Rough figures, taken from calculations and perturbed at random.

Note that the approximate HSE06 + SOC conduction band offset ΔEc (positive if lower in MgS) for the junction between MgS and In0.375Al0.5625Ga0.0625P on GaAs(110) (remark: this method failed a lab check: barrier for electrons) is about -0.31 eV.
For a system consisting of the junction between GaAs and In0.125Al0.875As0.875P0.125 on GaAs(001), the approximate HSE06 + SOC conduction band offset ΔEc (positive if lower in GaAs) is about -0.03 eV.
When the junction between Zn0.3125Mg0.6875S0.6875Se0.3125 and ZnMgSe (81.25% Zn) on GaAs(001) is treated with approximate HSE06 + SOC, the conduction band offset ΔEc (positive if lower in Zn0.3125Mg0.6875S0.6875Se0.3125) is -0.4 eV.
This section concerns the junction between β-(Al0.625Ga0.375)2O3 and β-Al0.25In0.25Ga1.5O3 on β-Ga2O3(010), whose conduction band offset ΔEc (positive if lower in β-Al1.25Ga0.75O3) in approximate dielectric-dependent hybrid + SOC is about -1.54 eV.
